Estimates only: a machine-learned model predicted what each named method would give, and no value below is a calculation or measurement. Some random noise has been added.

The interfacial work of separation (both surfaces relaxed, impurity retained by the one that binds it more strongly) that ML-predicted DFT-r2SCAN assigns to Bi (0001)/HfSi₂ (111) with a sheet density of 5.3e14 sulfur atoms per cm² between film and substrate (remark: not checked against measurements) is 0.1 J m-2.
The impurity-modified work of separation obtained with ML-predicted DFT-r2SCAN for the Ag (111)/Ti₅Si₃ (101̄0) interface after the addition of carbon at 4.6 atoms per nm² (remark: not checked against measurements) is 1.4 J m-2.
If you need the relaxed work of adhesion for the RuAl (110)/RuB₂ (210) junction incorporating boron at a dose of 2.6e14 cm^-2 (remark: not checked against measurements), ML-predicted DFT-r2SCAN gives 3.30 J m-2.
Result for TiN (001) in contact with Ru-terminated RuSi (111) across an interface containing a sheet density of 6.8e14 chromium atoms per cm² (remark: not checked against measurements), ML-predicted DFT-r2SCAN level, work of separation (relaxed separated slabs minus the joined interface, per unit area, with the impurity on its preferred side): 2.5 J m-2.
When an overlayer of Ag (111) on α-cristobalite-structured SiO₂ (111) with titanium at a coverage of 1 ML at the buried interface (remark: this method failed a lab check: a work of adhesion's change between two substrates) is treated with ML-predicted r²SCAN+rVV10, the interfacial work of separation is about 2.8 J m-2.
[ML-predicted DFT-r2SCAN] The interfacial work of separation for Rh (001)/bixbyite-structured In₂O₃ (110) with phosphorus impurities at 1.2e15 cm⁻² between film and substrate (remark: not checked against measurements) is 0.90 J m-2.
